crystal & space group & functional & result \\
\hline
Nb12TiTa3Y2N21 & No. 12 & ML-r²SCAN & reflectance at the local minimum of the reflection spectrum 33.8 % \\
CoMnTi & No. 74 & ML-r²SCAN & stiffness coefficient c11 258 GPa \\
NiMg2 & No. 70 & ML-r²SCAN & fractional change in magnetic moment per fractional change in volume 3.83 \\
Zn16Pt9Sr2 & No. 71 & ML-r²SCAN & absorptive part of the interband relative permittivity at 5 eV 5.46 \\